Calculated results with some random noise added

compound & space group & system & functional & remark & result \\
\hline
monoclinic ZrO2 & No. 14 & Ti-Hf pair (Ti_Zr–Hf_Zr) & approximate HSE06 & - & association energy (> 0 is attractive) for Hf_Zr^{0} + Ti_Zr^{0} ⇌ (Hf_Zr–Ti_Zr)^{0} 0.23 eV \\
gallium arsenide (GaAs) & - & vacancy-Be pair (V_Ga–Be_Ga) & approximate HSE06 & Be_Ga–v_Ga(0) can rearrange into a lower defect; the host may rearrange around Be_Ga–v_Ga(0); Be_Ga–v_Ga can rearrange into a lower defect; v_Ga can rearrange into a lower defect & association energy (> 0 is attractive) for neutral pair from neutral constituents 0.28 eV \\
4H-SiC & No. 186 & carbon divacancy (V_C–V_C) & approximate HSE06 & - & trap level Et − Ev (−1/−2) 2.41 eV \\
ordered Hf0.5Zr0.5O2 & No. 7 & vacancy-Mg pair (V_O–Mg_Hf), long-range-ordered alloy & approximate HSE06 & - & association energy (> 0 is attractive) for Mg_Hf^{-2} + V_O^{+2} ⇌ (Mg_Hf–V_O)^{0} 0.85 eV \\
α-Al2O3 & R-3c & C on Al's site next to N on O's site & approximate HSE06 & C_Al–N_O(-4) has rearranged away from the named sites; C_Al–N_O(-4) may not be converged; the host may rearrange around C_Al–N_O(-4) & trap level Et − Ev (−3/−4) 7.05 eV \\
magnesium oxide (MgO) & - & diffusion of the Li_Mg-V_Mg complex, charge state -3 & approximate HSE06 & The guest and the vacancy have formal charges of one sign, so they may repel, and be kept together only by the definition & barrier to long-range migration in three dimensions 1.6 eV \\
cubic Y2O3 & Ia-3 & interstitial O & approximate HSE06 & - & trap depth Ec − Et (+1/0) 4.5 eV \\
bulk 2H-WS2 & - & migration of the Ga interstitial, charge state +1 & approximate r2SCAN & r2SCAN's barrier changed by -0.15 eV from the smaller supercell to the larger, so it may not be converged in the cell's size & migration barrier in the (0 0 1) plane 1.52 eV \\